Estimates for ideal, clean interfaces

{"formula": "Pt2Si(100) [I4/mmm]/ZrOS(110) [P2_13] junction", "xc": "ML-estimated r2SCAN+rVV10", "remark": "this method failed a lab check: work of separation", "interfacial work of separation [J m-2]": 1.6}
{"formula": "MgAu(100) [Pm-3m]/MgSb2O6(100) [P4_2/mnm] junction", "xc": "ML-estimated r2SCAN+rVV10", "remark": "this method failed a lab check: work of separation", "interfacial work of separation [J m-2]": 2.9}
{"formula": "Ir(100) [Fm-3m]/Cs2PtC2(10-10) [P-3m1] junction", "xc": "ML-estimated r2SCAN+rVV10", "remark": "this method failed a lab check: work of separation", "interfacial work of separation [J m-2]": 1}
{"formula": "Cr(110) on RhSi(110) (FeSi structure)", "xc": "ML-estimated r2SCAN+rVV10", "remark": "this method has passed no lab check, and failed one on pairs that react", "interfacial work of separation [J m-2]": 3.7}
{"formula": "I4/mcm W2B(001) on F-43m ZnS(110)", "xc": "ML-estimated r2SCAN+rVV10", "remark": "this method failed a lab check: work of separation", "interfacial work of separation [J m-2]": 2.5}
{"formula": "Os(0001)/CuAl2-structured W2B(101) interface", "xc": "ML-estimated r2SCAN+rVV10", "remark": "this method has passed no lab check, and failed one on pairs that react", "interfacial work of separation [J m-2]": 5.7}
{"formula": "C2/c Cu6Sn5(001) on P63mc CdSe(10-10)", "xc": "ML-estimated r2SCAN+rVV10", "remark": "this method failed a lab check: work of separation", "interfacial work of separation [J m-2]": 0.8}
{"formula": "Fm-3m Co(100) on Fm-3m SrF2(111)", "xc": "ML-estimated r2SCAN+rVV10", "remark": "this method failed a lab check: work of separation", "interfacial work of separation [J m-2]": 0.4}
{"formula": "ZrIr3(111) [Pm-3m]/CdTe(111)A [F-43m] junction", "xc": "ML-estimated r2SCAN+rVV10", "remark": "this method failed a lab check: work of separation", "interfacial work of separation [J m-2]": 1.7}
{"formula": "Ti4O5(100) [I4/m]/TaRu(101) [P4/mmm] junction", "xc": "ML-estimated r2SCAN+rVV10", "interfacial work of separation [J m-2]": 3.2}
{"formula": "Fm-3m KCl(110) on R-3m Sr3V2O8(01-12)", "xc": "ML-estimated r2SCAN+rVV10", "interfacial work of separation [J m-2]": 0.5}
{"formula": "Lu(0001) [P6_3/mmc]/Ti6O(0001) [P-31c] junction", "xc": "ML-estimated r2SCAN+rVV10", "interfacial work of separation [J m-2]": 3.5}
{"formula": "I4/mcm Ir3Si(110) on Pnma SrCaGe(001)", "xc": "ML-estimated r2SCAN+rVV10", "remark": "this method failed a lab check: work of separation", "interfacial work of separation [J m-2]": 3.1}
{"formula": "ZrW2(111) [Fd-3m]/Ta2O5(100) [C2/c] junction", "xc": "ML-estimated r2SCAN+rVV10", "remark": "this method failed a lab check: work of separation", "interfacial work of separation [J m-2]": 2.6}
{"formula": "Co(0001) [P6_3/mmc]/BaMg2P2(0001) [P-3m1] junction", "xc": "ML-estimated r2SCAN+rVV10", "remark": "this method failed a lab check: work of separation", "interfacial work of separation [J m-2]": 1.7}
{"formula": "ZrO2(101) [P4_2/nmc]/CuGaS2(101) [I-42d] junction", "xc": "ML-estimated r2SCAN+rVV10", "interfacial work of separation [J m-2]": 0.9}
{"formula": "NiB(010) [Cmcm]/PdGa(100) [P2_13] junction", "xc": "ML-estimated r2SCAN+rVV10", "interfacial work of separation [J m-2]": 2.5}
{"formula": "Pa-3 RuTe2(111) on P-3m1 MgAl2C2(0001)", "xc": "ML-estimated r2SCAN+rVV10", "interfacial work of separation [J m-2]": 1}
{"formula": "AuZn(111) [Pm-3m]/TeO2(110) [P4_12_12] junction", "xc": "ML-estimated r2SCAN+rVV10", "remark": "this method failed a lab check: work of separation", "interfacial work of separation [J m-2]": 1}
{"formula": "Mo(110) on BN(110) (zinc blende structure)", "xc": "ML-estimated r2SCAN+rVV10", "remark": "this method failed its lab check", "interfacial work of separation [J m-2]": 2.7}
{"formula": "NiGe(101) [Pnma]/Nd2O3(0001) [P-3m1] junction", "xc": "ML-estimated r2SCAN+rVV10", "remark": "this method failed a lab check: work of separation", "interfacial work of separation [J m-2]": 1.3}
{"formula": "Ru(0001)/B-terminated aluminium diboride-structured TaB2(0001) interface", "xc": "ML-estimated r2SCAN+rVV10", "remark": "this method has passed no lab check, and failed one on pairs that react", "interfacial work of separation [J m-2]": 4.6}
{"formula": "I4/mmm Na2HgO2(001) on C2/c LaNbO4(110)", "xc": "ML-estimated r2SCAN+rVV10", "interfacial work of separation [J m-2]": 0.8}
{"formula": "P-6m2 WC(10-11) on Pm-3m SrMg(111)", "xc": "ML-estimated r2SCAN+rVV10", "interfacial work of separation [J m-2]": 2.2}
{"formula": "Pbam Ru5Si3(010) on I4/mcm CoSn2(100)", "xc": "ML-estimated r2SCAN+rVV10", "interfacial work of separation [J m-2]": 2.5}
{"formula": "FeNi3(110) [Pm-3m]/SiTe2(0001) [P-3m1] junction", "xc": "ML-estimated r2SCAN+rVV10", "interfacial work of separation [J m-2]": 2.4}
{"formula": "MgAg(111) [Pm-3m]/Co2AlSi2(0001) [P-3m1] junction", "xc": "ML-estimated r2SCAN+rVV10", "interfacial work of separation [J m-2]": 2.2}
{"formula": "Fm-3m ScSb(100) on F-43m InP(100)", "xc": "ML-estimated r2SCAN+rVV10", "remark": "this method failed a lab check: work of separation", "interfacial work of separation [J m-2]": 1.3}
{"formula": "LiPd(0001) [P-6m2]/NbGa3(001) [I4/mmm] junction", "xc": "ML-estimated r2SCAN+rVV10", "interfacial work of separation [J m-2]": 3}
{"formula": "Pm-3m ZrRh3(100) on P213 CoSi(100)", "xc": "ML-estimated r2SCAN+rVV10", "interfacial work of separation [J m-2]": 4.3}
{"formula": "Ti6Ge5(110) [Ibam]/MnIr(101) [P4/mmm] junction", "xc": "ML-estimated r2SCAN+rVV10", "interfacial work of separation [J m-2]": 3.8}
{"formula": "MgAu(110) [Pm-3m]/LaSn3(100) [Pm-3m] junction", "xc": "ML-estimated r2SCAN+rVV10", "interfacial work of separation [J m-2]": 1.5}